Surrogate-model predictions (not first-principles results)

formula; symmetry; theory; result
Sc3MnAl3Sn2; #189; ML-r2SCAN; incompressibility 81 GPa
TiMnNi2Pt2Al2; #2; ML-r2SCAN; ħω_p 3.31 eV